Machine-learning estimates, not calculations

With ML-r2SCAN+rVV10, we obtain for HoTl(110) on top of TaON(100) (remark: this method failed a lab check: work of separation) a work of separation of 1.93 J/m².